# Neural-network predictions for real and hypothetical materials (not calculations)

ML-HSE run on Sr3BaTa2O9 in Cm finished: ε∞ = 3.76
ML-r2SCAN+rVV10 run on amorphous Ag24Ge47Ta29 (remark: a learned potential made the glass) finished: ρ = 10.23 g cm⁻³
ML-r2SCAN+rVV10 run on monolayer SnSe on TiN(100) finished: unrelaxed separation energy per unit area = 0.79 J/m²
ML-r2SCAN+U run on K2Ni2O3 in No. 199 finished: formation energy from the elements = -1.22 eV atom⁻¹
ML-HSE run on K2(OF)Cl in No. 11 finished: ε∞ = 2.00
ML-HSE06 + spin-orbit coupling run on In0.25Al0.0625Ga0.6875As/InAlSb (25% In), (001) orientation, at the in-plane lattice constant of In0.75Al0.25As (remark: this method failed a lab check) finished: hole barrier from In0.25Al0.0625Ga0.6875As into In0.25Al0.75Sb = -0.38 eV
ML-r2SCAN+U and HSE06 run on Rb3Pu3U3CrO21 in No. 12 finished: static relative permittivity = 12.9
ML-r²SCAN run on amorphous Co48Hf31Y21 oxide (remark: a learned potential made the glass) finished: dielectric constant κ (static) = 17.6